Machine-learning estimates, not calculations

surrogate r2SCAN+rVV10 gives the Li2CN2(101)/TlAgTe(001) interface a work of separation W_sep of 0.33 J m-2. surrogate r2SCAN+rVV10 predicts that the Ti6O(10-10)/CuSe2(010) interface has a work of separation W_sep of 4.95 J m-2. surrogate r2SCAN+rVV10 gives the HfTe5(010)/LiPd(10-10) interface a work of separation W_sep of 1.38 J m-2. surrogate r2SCAN+rVV10 gives the Cu(110)/Nb3Pt(110) interface a work of separation W_sep of 4.34 J m-2.